Values estimated by a neural network for real and hypothetical materials:

Within ML-r2SCAN, Sn2CaSe3 (space group I4/mmm, No. 139) is found to have a CBM effective mass of 0.165 m0.

A (112)-oriented surface of Ga4AuCo2 (space group I4/mmm, No. 139) was studied in ML-r2SCAN, where its E_surf equals 1.07 J m-2.

Within ML-r2SCAN, KAl(SeO4)2 (space group P2221) is found to have a CBM effective mass of 0.62 m0.

FeKRb2F6 (space group Fm-3m, No. 225) was studied in ML-r²SCAN, quasi-harmonic to first order, where its mean linear thermal expansion coefficient at 300 K from r2SCAN equals 27.9 ppm/°C.

the ML Sb2Te3/Mg(0001) interface was studied in ML-r²SCAN+rVV10, where its unrelaxed work of separation W_sep equals 0.75 J m-2.

Ni2TlCs3Cl8 (space group P-3m1, No. 164) was studied in ML-r²SCAN+U+rVV10, where its hole effective mass m_p* equals 3.9 m0.

Within an ML model of the study of adsorption in HSE06 (starting from r²SCAN+rVV10's structures), the (100) surface of Zr5Ge2Bi2 (space group Cmce) is found to have a CO adsorption energy (HSE06) of -1.74 eV.

Within ML-r2SCAN, Al4ZnCu (space group I4/mcm, No. 140) is found to have a ΔE_f of -0.05 eV per atom.

the junction between SiGe (Ge content 40.625%) and SiSn (Sn content 6.25%) grown on Ge(110) was studied in ML-HSE06 + spin-orbit coupling (remark: this method failed a lab check), where its conduction band offset ΔE_c (positive if lower in Si0.59375Ge0.40625) equals -0.17 eV.

SnBa4I4 (space group C2/m, No. 12) was studied in ML-r²SCAN+rVV10, where its shear modulus μ equals 8.9 GPa.

C4H6O2N4 (space group Cmcm) was studied in ML-HSE06, where its predicted E_g equals 5.52 eV.

BeCs2SiTe4 (space group I-42m, No. 121) was studied in ML-r²SCANh (remark: without LO-TO splitting), where its top zone-centre optical mode equals 456 cm-1.

Within ML-r²SCAN+U, the (010) surface of RbVF4 (space group P2/c) (from the bulk band edges) is found to have a valence band maximum below the vacuum level of 4.30 eV.

Within ML-r2SCAN, the (0001) surface of Ba2Ca(AsO4)2 (space group R-3m) is found to have a valence band maximum below the vacuum level of 4.86 eV.

Co2RbCsO3 (space group C2, No. 5) was studied in ML-r²SCAN+U, where its CBM effective mass equals 1.59 m0.

crystalline Tc3Ta/a-ZrO2, interfacial oxygen 4.5 nm⁻² was studied in ML-r2SCAN (remark: a learned potential made the glass; this method failed a lab check), where its EWF equals 4.30 eV.

Within ML-HSE06, amorphous Pd oxynitride with 20% N (remark: a learned potential made the glass) is found to have a predicted band gap E_g including band-tail states of 2.91 eV.

Within ML-r²SCAN+rVV10 with HSE06 band edges, Al(111) on ZrO2(−111) (baddeleyite structure) is found to have an n-type barrier height of 1.10 eV.

SnLiNiZn2Sb (space group I-4, No. 82) was studied in ML-r²SCAN+rVV10, where its bulk modulus B_0 equals 78 GPa.

FeSrAtO6 (space group P-1, No. 2) was studied in ML-r2SCAN, where its CBM effective mass equals 1.02 m0.

In3C2F (space group P3, No. 143) was studied in ML-r2SCAN, where its plasma frequency equals 2.26 eV.

Within ML-r²SCAN+rVV10, V3RhSr3Rb2O13 (space group Cmcm, No. 63) is found to have a bulk modulus B_0 of 80 GPa.

Rh3TeB3 (space group R-3) was studied in ML-r2SCAN, where its shear modulus μ equals 45.6 GPa.

Within ML-PBEsol, Cr3Y9GeC8 (space group P63/mmc, No. 194) is found to have a ΔE_f of -0.41 eV per atom.